Estimates, from a fitted model

Answer: the room-temperature ML-estimated atomic volume Ω of SrBe2Bi2 is 25.4 Å³ per atom.
Answer: the room-temperature ML-estimated atomic volume Ω of La0.4Ta0.8Sr2.7IrO7.35 is 13.41 Å³ per atom.
Answer: the room-temperature ML-estimated atomic volume Ω of Tb4Ge6Ru7 is 17.20 Å³ per atom.
Answer: the room-temperature ML-estimated atomic volume Ω of In0.85Ga0.15F3 is 14.29 Å³ per atom.
Answer: the room-temperature ML-estimated atomic volume Ω of C8N2IO3 (#14) is 16.23 Å³ per atom.
Answer: the room-temperature ML-estimated atomic volume Ω of GdNi4Ru (#191) is 13.98 Å³ per atom.
Answer: the room-temperature ML-estimated atomic volume Ω of K2V2MoO9 is 16.08 Å³ per atom.
Answer: the room-temperature ML-estimated atomic volume Ω of K4Re6Te13 is 30.3 Å³ per atom.